Estimates for ideal, clean interfaces

Pnnm Zr2Se(110) on Fm-3m Co(110) by ML-predicted r2SCAN+rVV10 -> work of separation 4 J/m²
F-43m CuI(100) on P-3m1 TiS2(0001) by ML-predicted r2SCAN+rVV10 -> work of separation 0.5 J/m²
RbLuO2(0001) with a monoclinic MoO2(10-1) overlayer by ML-predicted r2SCAN+rVV10 (remark: this method failed a lab check: work of separation) -> work of separation 0.7 J/m²
Nb(110) with a FeB(110) overlayer by ML-predicted r2SCAN+rVV10 -> work of separation 4.1 J/m²
Fm-3m Au(110) on P213 PdGa(100) by ML-predicted r2SCAN+rVV10 -> work of separation 2.4 J/m²
ScRh3(100) with a NiSi2(111) overlayer by ML-predicted r2SCAN+rVV10 -> work of separation 4.6 J/m²
Cu2SiSe3(010) with a La2GeI2(0001) overlayer by ML-predicted r2SCAN+rVV10 -> work of separation 0.2 J/m²
interface between Ca(111) and BaWO4(001) by ML-predicted r2SCAN+rVV10 (remark: this method failed a lab check: a work of adhesion's change between two substrates) -> work of separation 0.9 J/m²
CaMoO4(001) with an YbIn(100) overlayer by ML-predicted r2SCAN+rVV10 (remark: this method failed a lab check: work of separation) -> work of separation 1.6 J/m²
Pd(111) with an YPt3(100) overlayer by ML-predicted r2SCAN+rVV10 -> work of separation 3.7 J/m²
Ir3Ge7(110) with a PtIn2(110) overlayer by ML-predicted r2SCAN+rVV10 -> work of separation 2.3 J/m²
P-6m2 MoC(10-10) on P6/mmm TaB2(0001) by ML-predicted r2SCAN+rVV10 -> work of separation 6 J/m²
CaTiO3(001) with a GaAs(110) overlayer by ML-predicted r2SCAN+rVV10 -> work of separation 1.1 J/m²
Rb2CaH4(001) with a GeAsSe(001) overlayer by ML-predicted r2SCAN+rVV10 -> work of separation 0.2 J/m²
Sn(100) on NaCl(110) (rock salt structure) by ML-predicted r2SCAN+rVV10 (remark: this method failed a lab check: a work of adhesion's change between two substrates) -> work of separation 0.3 J/m²
I-42d CdSnAs2(110) on Pnma LaYO3(100) by ML-predicted r2SCAN+rVV10 -> work of separation 1.2 J/m²
Ta2O5(100) with a Ta2B(101) overlayer by ML-predicted r2SCAN+rVV10 (remark: this method failed a lab check: work of separation) -> work of separation 2.8 J/m²
P-62m Pd2Si(11-21) on P6/mmm LaCu2(0001) by ML-predicted r2SCAN+rVV10 -> work of separation 2.7 J/m²
TaN(10-11) [P-62m] with a Mn2Au(001) overlayer by ML-predicted r2SCAN+rVV10 -> work of separation 3 J/m²
ZrCl2(0001) with a LuRh2(111) overlayer by ML-predicted r2SCAN+rVV10 (remark: this method failed a lab check: work of separation) -> work of separation 0.6 J/m²
Ni2Ge(001) with a Cr(100) overlayer by ML-predicted r2SCAN+rVV10 -> work of separation 4.1 J/m²
tetragonal HfO2(001) with a Ti2O3(0001) overlayer by ML-predicted r2SCAN+rVV10 (remark: this method failed a lab check: work of separation) -> work of separation 1.8 J/m²
Mo(100) with an Ir3Ge7(100) overlayer by ML-predicted r2SCAN+rVV10 -> work of separation 4.2 J/m²
interface between NiAl(110) and YSi(111) by ML-predicted r2SCAN+rVV10 (remark: this method has passed no lab check, and failed one on pairs that react) -> work of separation 2.2 J/m²